Surrogate-model predictions

Q: What does estimated DFT-HSE06 give for an O-on-Si substitution next to Na in an interstitial position in 4H-SiC (remark: shallow levels aren't counted)?
A: The transition level above valence band (+1/0) is 2.18 eV.

Q: What does ML-predicted DFT-HSE06 give for a Br-on-O substitution next to N in an interstitial position in corundum (Al2O3) (remark: shallow levels aren't counted)?
A: The transition level above valence band (0/-2) is 7.7 eV.